Machine-learning estimates, not calculations

## LaAlO3 (space group R-3c), +2 state of Ca atom at an interstitial site, rhombohedral
estimated HSE06 results
migration barrier: 1.56 eV

## rock-salt MgO, C on O's site next to interstitial Cu
ML-estimated HSE06 results
binding energy for C_O(+2) + Cu_i(+2) → C_O–Cu_i(+4): -0.54 eV

## zinc-blende CdTe, Al on Cd's site next to Hf on Cd's site
ML-predicted HSE06 results
binding energy (positive if they attract) (Al_Cd(+1) + Hf_Cd(+2) → Al_Cd–Hf_Cd(+3)): -0.46 eV

## α-Al2O3, nearest-neighbor pair of Li in place of one Al atom and a Ge_Al substitution
surrogate HSE06 results
pair binding energy (Ge_Al(-1) + Li_Al(-2) → Ge_Al–Li_Al(-3)): -0.65 eV

## ZnO, Ge_Zn with a neighbouring V_Zn with charge -2, wurtzite
ML-predicted HSE06 results
migration barrier: 1.43 eV

## silicon, I occupying one Si site and Ge substituting for Si side by side
ML-HSE06 results
remark: shallow levels aren't counted
transition level below conduction band (+1/0): 0.13 eV

## low quartz (SiO2), single Be atom replacing Si paired with the As-on-Si substitution at nearest-neighbour distance
ML-predicted HSE06 results
binding energy (positive if they attract) (As_Si(+1) + Be_Si(0) → As_Si–Be_Si(+1)): 0.58 eV

## zircon-type ZrSiO4, Sb_Si-N_i pair
estimated HSE06 results
binding energy (positive if they attract) (Sb_Si(+1) + N_i(+3) → Sb_Si–N_i(+4)): -1.23 eV